Rough figures, taken from calculations and perturbed at random.

If approximate HSE06 is used for B on Be's site next to interstitial H in wurtzite BeO (P63mc), the resulting metastable donor level (+/0) below E$_c$ is 6.11 eV.
Next is the Li$_{\mathrm{i}}$-S$_{\mathrm{O}}$ associate in monoclinic hafnium dioxide (remark: a level of S_O–Li_i may be missing), where approximate HSE06 puts the metastable transition level (4+/3+) below E$_c$ at 5.1 eV.
In the approximate r²SCAN description of the H$_{\mathrm{i}}$-N$_{\mathrm{O}}$ associate in alpha-aluminium oxide (No. 167) (remark: N_O–H_i(+4) may not be converged; the host may rearrange around N_O–H_i(+4)), the binding energy for N$_{\mathrm{O}}^{•••}$ + H$_{\mathrm{i}}^{•}$ → (N$_{\mathrm{O}}$-H$_{\mathrm{i}}$)$^{••••}$ (positive means attraction) is -1.3 eV.
Using approximate r²SCAN, we find that the barrier to migration along the (0 1 0) plane for interstitial antimony diffusion in yttrium trifluoride (YF$_3$) (No. 62, orthorhombic, -1 charge state) (remark: The r2SCAN search in 64 sites also met a path whose top is at only about 0.5 eV; The lowest form's or the saddle's largest moves, in the smaller cell and then in HSE06, add up to over 0.8 Å, so HSE06's value is less sure) is about 0.7 eV.
The binding energy for E$_F$ = E$_v$ + E$_g$/2 (positive means attraction) for the V$_{\mathrm{La}}$-F$_{\mathrm{O}}$ associate in rhombohedral lanthanum aluminum oxide (No. 167), according to approximate HSE06, is about 0.78 eV.
Based on approximate r²SCAN, the transition level (2+/0) above E$_v$ for the H$_{\mathrm{i}}$-Si$_{\mathrm{N}}$ associate in beta-silicon nitride (No. 176) is estimated at about 1.68 eV.
With the approximate r²SCAN+rVV10 with HSE06 band edges functional, the E$_c$(YOI) - E$_c$(MoS$_2$) for YOI/MoS$_2$ bilayer works out to 1.26 eV.
For BiOBr/In2Se3-oct bilayer (remark: this method failed a lab check: barrier for holes), the E$_v$(In$_2$Se$_3$-oct) - E$_v$(BiOBr) expected from approximate r²SCAN+rVV10 with HSE06 band edges is 0.83 eV.
Here the work of separation for orthorhombic PdSi (011) on an orthorhombic ZrSi$_2$ (010) substrate is given by approximate r²SCAN+rVV10 as about 3.35 J/m2.
